Properties predicted by machine learning for real and hypothetical materials (not first-principles results):

With ML-r2SCAN with HSE06's shift, we obtain for amorphous Ge66In34 oxide (remark: a learned potential made the glass; this method failed a lab check) a predicted Eg (Tauc) of 3.2 eV.